Properties predicted by machine learning for materials that may not exist (not simulated directly)

ML-PBEsol gives Hf2ZrNi9 (space group #194) an electrical resistivity at 300 K of 21.4 micro-ohm cm. ML-r2SCAN predicts that Pd8Ag2S (space group #2) has a formation energy per atom of -0.11 eV atom⁻¹. ML-r2SCAN predicts that Mg in Cu at 600 K has a free energy of solute segregation to grain boundaries of -0.46 eV. ML-r2SCAN gives the Ca2N2Te (111) surface (space group #12) an ionization potential (IP) of 3.47 eV. ML-r2SCAN+rVV10 with HSE06 band edges predicts that monolayer molybdenum diselenide contacted by bismuth(0001) (remark: this method failed a lab check) has a ΦBn of 0.30 eV. ML-r2SCAN with HSE06 band edges gives CuGa2 on an O-terminated diamond(100) substrate (remark: this method failed a lab check) a ΦBn of 3.61 eV. ML-r2SCAN predicts that amorphous SiO2/HfO2 with a mixed-oxide dipole layer (75% Ga, 25% Lu) (remark: a learned potential made the glass; this method failed a lab check; the HfO2 is largely crystalline) has a gate threshold voltage shift of 0.026 V. ML-r2SCAN+rVV10 gives amorphous Al75C25 at 2.529 g/cm³ (remark: a learned potential made the glass) a Young's modulus of 158 GPa.